Estimated by a model fitted to DFT

crystal & functional & remark & result \\
\hline
film of tetragonal CuInSe₂(110) on monoclinic TiS₃(001) & ML-estimated r2SCAN+rVV10 & - & work of separation (WoS) 0.23 J m-2 \\
film of monoclinic ZrTe₃(101̄) on hexagonal PtSn(101̄0) & ML-estimated r2SCAN+rVV10 & - & work of separation (WoS) 0.88 J m-2 \\
film of trigonal Ta₂C(011̄1) on MAX-phase Ti₂AlN(101̄0) & ML-estimated r2SCAN+rVV10 & - & work of separation (WoS) 2.21 J m-2 \\
film of NiAs-type RhTe(101̄0) on hexagonal Si₃N₄(101̄0) & ML-estimated r2SCAN+rVV10 & this method failed a lab check: work of separation & work of separation (WoS) 1.12 J m-2 \\
film of bcc Li(100) on rhombohedral InBO₃(101̄4) & ML-estimated r2SCAN+rVV10 & this method failed a lab check: work of separation & work of separation (WoS) 1.77 J m-2 \\
film of tetragonal Sr₂Nb₅O₉(001) on cubic SrF₂(110) & ML-estimated r2SCAN+rVV10 & this method failed a lab check: work of separation & work of separation (WoS) 0.93 J m-2 \\
film of orthorhombic CsCuO(110) on rhombohedral CaPdF₆(011̄2) & ML-estimated r2SCAN+rVV10 & - & work of separation (WoS) 1.15 J m-2 \\
film of α2-Ti₃Al(0001) on cubic Co₂MnGa(110) & ML-estimated r2SCAN+rVV10 & - & work of separation (WoS) 4.61 J m-2 \\
Cmcm YGe(001) on Fm-3m CoSi2(110) & ML-estimated r2SCAN+rVV10 & - & work of separation (WoS) 2.42 J m-2 \\
Mo(110)/WC-terminated ζ-Fe2N-type W₂C(110) & ML-estimated r2SCAN+rVV10 & this method has passed no lab check, and failed one on pairs that react & interfacial cleavage energy 5.2 J m-2 \\
film of trigonal Te(101̄0) on rhombohedral ZnSnO₃(112̄0) & ML-estimated r2SCAN+rVV10 & - & work of separation (WoS) 0.49 J m-2 \\
film of cubic Ir(110) on orthorhombic LaAsTe(001) & ML-estimated r2SCAN+rVV10 & this method failed a lab check: work of separation & work of separation (WoS) 2.67 J m-2 \\
Pm-3n V3Sb(100) on Fm-3m HoS(100) & ML-estimated r2SCAN+rVV10 & - & work of separation (WoS) 1.89 J m-2 \\
film of orthorhombic FeAl₃Si₂(001) on orthorhombic Sb₂Se₃(100) & ML-estimated r2SCAN+rVV10 & this method failed a lab check: work of separation & work of separation (WoS) 1.5 J m-2 \\
film of L10 NbIr(101) on 4H SiC(112̄0) & ML-estimated r2SCAN+rVV10 & this method failed a lab check: work of separation & work of separation (WoS) 4.02 J m-2 \\
Co(0001)/B-terminated aluminium diboride-type HfB₂(0001) & ML-estimated r2SCAN+rVV10 & this method has passed no lab check, and failed one on pairs that react & interfacial cleavage energy 5.09 J m-2 \\